According to ML-DFT-r2SCAN, Y₂Au₃Si₂ [C2/m] has a ρλ along the most favorable axis of 17.3 ×10⁻¹⁶ Ω m².

According to ML-DFT-r2SCAN, La2AgRu5Pt2 [Ibam] has a ρλ along the most favorable axis of 12.9 ×10⁻¹⁶ Ω m².

At the ML-DFT-r2SCAN level, Ca₂Al₇BPd₉ [Pmmn] shows a ρλ along the most favorable axis of 12.4 ×10⁻¹⁶ Ω m².

At the ML-DFT-r2SCAN level, BaYPd₂Al₄ [Amm2] shows a ρλ along the most favorable axis of 14.2 ×10⁻¹⁶ Ω m².

According to ML-DFT-r2SCAN, Sr₃NbGaPd₅ [R3m] has a ρλ along the most favorable axis of 18.7 ×10⁻¹⁶ Ω m².

According to ML-DFT-r2SCAN, Sc2Ni2Si3 [Cmcm] has a ρλ along the most favorable axis of 19.2 ×10⁻¹⁶ Ω m².

According to ML-r2SCAN+rVV10, NH₄AuBr₃ [Pmc2₁] has a ρλ along the most favorable axis of 31.9 ×10⁻¹⁶ Ω m².

At the ML-DFT-r2SCAN level, Ir₃Te₆S₂ [R3̄] shows a ρλ along the most favorable axis of 32.3 ×10⁻¹⁶ Ω m².